Machine-learning estimates, not calculations

zinc-blende BAs, nearest-neighbor pair of Ca on the B site and an As atom occupying a B site by ML-estimated HSE06 (remark: shallow levels aren't counted) => E(0/-1) − E_VBM 1.62 eV
diamond cubic Si (space group Fd-3m), first-neighbour pair formed by a single Au atom replacing Si and substitutional Au on the Si site by ML-predicted HSE06 (remark: shallow levels aren't counted) => ε(0/-1) referenced to the valence band edge 0.67 eV
bixbyite Sc2O3, Al in place of one Sc atom next to the O vacancy by surrogate HSE06 => binding energy, neutral complex from neutral partners 0.1 eV
rutile SnO2, nearest-neighbor pair of Ge in place of one Sn atom and a F_O substitution by ML-predicted HSE06 => neutral binding energy 0.16 eV
α-Al2O3, extra, interstitial Cu atom beside Re in place of one Al atom by ML-HSE06 => equilibrium binding energy at the conduction band's bottom 1.25 eV
4H-SiC, complex of Be on the Si site and substitutional Cl on the Si sublattice by ML-estimated HSE06 => binding energy with the Fermi level at the valence band's top 1.35 eV
monoclinic HfO2 (space group P21/c), Ti_Hf substitution next to an extra, interstitial hydrogen atom by surrogate HSE06 => complex binding energy with E_F at the conduction band's bottom -0.36 eV
zinc-blende GaAs, C substituting for As paired with Sr substituting for Ga by ML-predicted HSE06 => binding energy for C_As(-1) + Sr_Ga(+1) → C_As–Sr_Ga(0) 0.76 eV
HfZrO4 (space group Pc), complex of substitutional K on the Zr sublattice and La in place of one Zr atom, an ordered alloy by ML-estimated HSE06 => binding energy (positive if they attract) (K_Zr(-1) + La_Zr(-1) → K_Zr–La_Zr(-2)) 0.08 eV
β-Ga2O3, complex of a single Cu atom replacing Ga and a single Cu interstitial at nearest-neighbour separation by estimated HSE06 => charge-neutral pair binding energy 4.16 eV
crystalline InGaZnO4, with Ga and Zn ordered in rows, W in place of one In atom beside Sc on the Zn site by estimated HSE06 => stabilization energy of the pair in Sc_Zn(+1) + W_In(+1) → Sc_Zn–W_In(+2) -0.19 eV
SrTiO3 (space group I4/mcm), I(i) with charge +1, tetragonal by ML-estimated r2SCAN => migration barrier 1.36 eV
bixbyite Y2O3, Li on Y's site next to Zn on Y's site by estimated HSE06 (remark: shallow levels aren't counted) => -1/-2 level relative to the VBM 1.79 eV
wurtzite AlN (space group P63mc), complex of a Be_Al substitution and substitutional Si on the N sublattice by surrogate HSE06 (remark: shallow levels aren't counted) => (+6/+4) level measured from the valence band maximum 0.12 eV
low quartz (SiO2), K_i interstitial beside the O vacancy by ML-predicted HSE06 => E_B (neutral) 1.57 eV
TiSi2, Bi_Ti-V_Ti pair, C54 by ML-predicted r2SCAN => migration barrier 4.36 eV
zinc-blende SiGe (space group F-43m), one O atom in an interstitial position and Bi substituting for Si side by side, an ordered alloy by ML-HSE06 (remark: shallow levels aren't counted) => (+1/-1) level measured from the valence band maximum 1.03 eV
α-GaN, Re substituting for Ga adjacent to Mg at a site normally held by Ga by ML-HSE06 (remark: shallow levels aren't counted) => transition level above valence band (+1/0) 2.02 eV
Y3Al5O12, Re in interstitial configuration, q = +2, garnet by surrogate HSE06 => rate-limiting migration barrier 1.39 eV
CaF2 (space group Fm-3m), interstitial S atoms in the 0 charge state, fluorite-type by ML-predicted r2SCAN => hopping barrier for long-range diffusion 0.62 eV
hexagonal GeO2, substitutional tungsten on the germanium sublattice paired with a copper interstitial by ML-estimated HSE06 => Fermi-level-dependent binding energy at the conduction band's bottom 0.93 eV
zinc-blende GaP, Cu atom at an interstitial site beside Ta at a Ga site by estimated HSE06 (remark: shallow levels aren't counted) => transition level above valence band (+2/+1) 0.77 eV
A-type La2O3, Al on La's site next to Ta on La's site by ML-HSE06 (remark: shallow levels aren't counted) => transition level for -1/-2 relative to the VBM 5.05 eV
rutile TiO2, Li substituting for Ti next to La on the Ti sublattice by ML-HSE06 => binding energy for La_Ti(+1) + Li_Ti(-1) → La_Ti–Li_Ti(0) 0.94 eV